Estimated by a model fitted to DFT

- L12 CuAu3(100)/tetragonal neodymium oxybromide (001) interface: ML-predicted r2SCAN+rVV10 (remark: this method failed a lab check: work of separation) work of separation 0.53 J/m²
- D03 triiron aluminide (100)/PbFCl-type lanthanum fluorosulfide (001) interface: ML-predicted r2SCAN+rVV10 (remark: this method failed a lab check: work of separation) work of separation 2.01 J/m²